Machine-learning estimates, not calculations

ML-estimated HSE06 run on m-hafnium oxide, complex formed by hafnium-site niobium and hafnium-site niobium (remark: shallow levels aren't counted) finished: transition level below conduction band (-1/-2) = 0.89 eV
ML-estimated HSE06 run on α-quartz SiO2 (space group P3221), Be on Si's site next to interstitial O (remark: shallow levels aren't counted) finished: transition level above valence band (-1/-2) = 4.53 eV
estimated HSE06 run on 2H-MoS2 (space group P63/mmc), Ba on Mo's site next to interstitial N finished: binding energy (positive if they attract) (Fermi level at mid-gap) = 1.32 eV
ML-estimated HSE06 run on corundum (alumina), complex formed by chlorine in an interstitial position and aluminum-site magnesium (remark: shallow levels aren't counted) finished: transition level below conduction band (+1/0) = 7.22 eV
ML-predicted HSE06 run on wurtzite aluminum nitride, complex formed by aluminum-site silicon and aluminum-site carbon (remark: shallow levels aren't counted) finished: transition level above valence band (-2/-4) = 5.37 eV
ML-estimated HSE06 run on baddeleyite (zirconia), complex formed by fluorine in an interstitial position and zirconium-site phosphorus (remark: shallow levels aren't counted) finished: transition level above valence band (+2/+1) = 0.39 eV
ML-estimated HSE06 run on anatase TiO2 (space group I41/amd), Ga on Ti's site next to Si on Ti's site (remark: shallow levels aren't counted) finished: transition level above valence band (+1/0) = 0.8 eV
ML-predicted r2SCAN run on gallium oxide (space group C2/m, #12), gold diffusing interstitially, β-phase, charge state -1 finished: migration barrier = 0.83 eV